Approximate values from a learned model for possibly hypothetical materials:

ML-r2SCAN run on Mg2CrZn in Pmmn finished: reflectance (633 nm) = 65.5 %
ML-r2SCAN run on CoPd12Cu3 in P4/mmm finished: reflectance (633 nm) = 71.1 %
ML-r2SCAN+rVV10 run on ordered La3TcSe1.5S0.5 in C2/m finished: reflectance (633 nm) = 37.9 %
ML-r2SCAN run on Mn16V4Ir3Rh9 in P4/mmm finished: reflectance (633 nm) = 56.8 %
ML-r2SCAN run on InAlNi in Pnma finished: reflectance (633 nm) = 56.1 %
ML-r2SCAN+rVV10 run on AsCa in P-1 finished: reflectance (633 nm) = 32.6 %
ML-r2SCAN run on Zr4ZnSbN2 in P-6m2 finished: reflectance (633 nm) = 57.0 %
ML-r2SCAN run on BaMg2Zr7Pd7 in P6/m finished: reflectance (633 nm) = 54.9 %